{"compound": "La5CTe4", "space_group": "P-1", "method": "ML-r2SCAN", "smallest principal value of unscreened ħω_p [eV]": 2.4}
{"compound": "TaMnP", "space_group": "P-62m", "method": "ML-r2SCAN", "smallest principal value of unscreened ħω_p [eV]": 2.2}
{"compound": "BaAu₄Ag₆", "space_group": "I-42m, #121", "method": "ML-r2SCAN", "smallest principal value of unscreened ħω_p [eV]": 4.2}
{"compound": "BaNbAlPPt₄", "space_group": "Imma, #74", "method": "ML-r2SCAN", "smallest principal value of unscreened ħω_p [eV]": 1.9}
{"compound": "CaZr₄Si₂", "space_group": "Cmmm, #65", "method": "ML-r2SCAN", "smallest principal value of unscreened ħω_p [eV]": 2.0}
{"compound": "Na3Co2", "space_group": "R-3m", "method": "ML-r2SCAN", "smallest principal value of unscreened ħω_p [eV]": 1.2}
{"compound": "K₄CeU₃S₈", "space_group": "R-3m, #166", "method": "ML-r2SCAN+rVV10", "smallest principal value of unscreened ħω_p [eV]": 0.4}
{"compound": "SrAu2Zn3", "space_group": "Cmcm", "method": "ML-r2SCAN", "smallest principal value of unscreened ħω_p [eV]": 3.8}